Machine-learning estimates, not calculations

Compound	Functional	Work of separation per unit area [J m-2]
orthorhombic TiGe₂(111)/rhombohedral Ni₃C(112̄3) stack	ML-predicted r2SCAN+rVV10	3.45
hexagonal Zr₅Al₃C(101̄0)/orthorhombic PtSi(101) stack	ML-predicted r2SCAN+rVV10	3.48
I-42d ZnSiAs2(100) on I-42d CaGeN2(001)	ML-predicted r2SCAN+rVV10	1.43
cubic HfO₂(110)/monoclinic MgWO₄(010) stack	ML-predicted r2SCAN+rVV10	1.17